Estimates, from a fitted model

# ML-estimated forbidden gap [eV]; ML-estimated melting point T_m [kelvins]; ML-estimated atomic volume [Å³]; ML-estimated coefficient of thermal conductivity [W/(cm K)]; ML-estimated maximum zone-centre phonon frequency [meV]
In2SiTe3, 0.71, 764, 31.5, 0.0067, 49
KLaSiS4, 3.86, 1355, 25.5, 0.012, 67
Na2Ca3(SO3)4 (P-1), 5.50, 1002, 14.02, 0.018, 130
In0.8Sc0.2CrO3, 2.74, 2114, 10.58, 0.034, 89
PI0.08Ru0.92S, 1.15, 1619, 15.51, 0.13, 65
VZn2O3, 2.12, 1952, 10.82, 0.068, 71
Rb2AgBiCl6, 2.67, 760, 30.5, 0.0043, 34
LiIn0.25Sc0.75I4O12, 4.13, 837, 14.67, 0.012, 110
PdPS3, 2.02, 821, 21.9, 0.046, 79
Ho2SnS5, 1.52, 1642, 20.4, 0.014, 44
Sr3PN, 1.31, 1650, 25.3, 0.021, 44
Sr2NdCrS5, 1.52, 1773, 22.6, 0.011, 46
Fe0.5Co0.5Br2, 3.93, 769, 26.0, 0.018, 33
CaGeN2, 3.71, 1812, 13.22, 0.13, 100
Na7Au5O2, 1.51, 958, 20.0, 0.10, 45
ZnW0.55Mo0.45O4, 3.39, 1394, 12.29, 0.021, 120
Na0.25Li0.75AlO2, 7.08, 1690, 10.87, 0.046, 110
TlAs0.75Sb0.25Se2, 1.14, 676, 27.9, 0.0043, 30
Ba3Ag4Mo6W3S29, 1.49, 1114, 23.2, 0.012, 65
NaNb3(SbO3)4, 2.84, 1256, 14.91, 0.015, 100
EuB(SbS4)2, 1.65, 882, 23.7, 0.013, 90
Cd0.98Hg0.02O, 2.38, 1573, 13.00, 0.061, 40
Mg2GeS4, 3.15, 1392, 20.5, 0.021, 55
Ba3InO4Cl, 3.84, 1823, 20.3, 0.015, 75
Cs2TiBr0.03Cl5.97, 2.48, 837, 29.7, 0.0061, 44
Cd0.11Ni0.89O, 3.41, 1879, 9.58, 0.09, 65
CaAs2O4, 4.11, 938, 15.58, 0.026, 100
K2PdI6, 1.11, 625, 38.0, 0.0069, 25
EuH5Se2O8, 3.40, 721, 11.46, 0.019, 260
Ba1.5LaZn0.5Ag5S6, 1.88, 1373, 22.7, 0.0040, 40
CsErZnS3, 3.33, 1575, 26.5, 0.013, 43
Ge2Br5N, 3.82, 388, 31.2, 0.012, 90